## Re5Sb3 (1 1 0) surface in P4/mmm
ML-r2SCAN meta-GGA results
surface formation energy: 0.45 J/m2

## AlxGa1−xN (x = 0.3125)/In0.1875Al0.5Ga0.3125N heterojunction grown on GaN(10−10)
ML-HSE06 with spin–orbit coupling results
remark: this method failed a lab check
VBM of Al0.3125Ga0.6875N relative to In0.1875Al0.5Ga0.3125N: -0.04 eV

## La6Gd4Ti5V5O30 in P-62m
ML-PBEsol+U results
remark: without LO-TO splitting
highest-frequency Γ mode without LO–TO splitting: 750 cm-1

## ScB3O6 (0 0 1) surface in C2/c
ML-r2SCAN meta-GGA results
E_vac − E_VBM: 7.36 eV